Surrogate-model predictions for materials that may not exist (not first-principles results).

ML-r²SCAN gives TiAl2Ge (I4/mmm) a modulus of rigidity (G) of 78 GPa.
ML-HSE06 predicts that Y2AsPS8 (P-421m, no. 113) has an electronic dielectric constant of 5.23.
ML-r2SCAN+rVV10 predicts that NaIn3Se5 (C2/m, no. 12) has a bulk modulus B of 39.2 GPa.
ML-r2SCAN, without spin-orbit coupling, over all directions gives Bi15ScO24 (Pm, no. 6) an electron effective mass of 0.46 m_0.
ML-r2SCAN+rVV10 with HSE06 band edges gives an apatite Ca5P3O12F(10-11)/hexagonal WS2(0001) stack a valence band step from WS2 to Ca5P3O12F of -1.86 eV.
ML-HSE06 predicts that B7SbSi8O28 (P1, no. 1) has an estimated band gap E_g of 5.76 eV.
ML-r²SCAN predicts that a (110)-oriented Ni2AgN2 surface (P4/mnc, no. 128) has a surface energy of 0.77 J m⁻².
ML-r²SCAN gives In4Au3Si20 (Pm-3n) a modulus of rigidity (G) of 38.3 GPa.